{"formula": "Pt(100)/TiO2(100) (P42/mnm) stack", "xc": "ML-r2SCAN+rVV10", "remark": "this method failed a lab check", "W_sep [J m-2]": 0.96}
{"formula": "CrSbS", "sg": "P213", "case": "(110) surface, from the bulk band edges", "xc": "ML-hybrid DFT (HSE06)", "VBM depth below vacuum [eV]": 5.42}
{"formula": "Ba8SrAu2 intermetallic", "sg": "C2/m", "xc": "ML-DFT (r2SCAN)", "predicted Eg [eV]": 0.00}
{"formula": "CrSi on top of α-Ga2O3(0001)", "xc": "ML-DFT (r2SCAN)", "γ_int [J m-2]": 0.01}
{"formula": "Y2Zn intermetallic", "sg": "C2/m", "xc": "ML-r2SCAN+rVV10", "predicted Eg [eV]": 0.00}
{"formula": "In5Sb3S3", "sg": "Cm", "case": "temperature: 300", "xc": "ML-r2SCAN+rVV10", "Tr(κL)/3 of the isotopically pure material at 300 K (BTE, r2SCAN functional) [W/(m K)]": 3.18}
{"formula": "H35C28N5O4", "sg": "P1", "xc": "ML-r2SCAN+rVV10", "hole eff. mass [m_0]": 14.0}
{"formula": "Ge3SnTe4", "sg": "P4/mmm", "case": "Te vacancy, in the growth that favours it most", "xc": "ML-r2SCAN+rVV10 with HSE06 band edges", "remark": "further charges may be stable", "E_form (EF at midgap) [eV]": 1.51}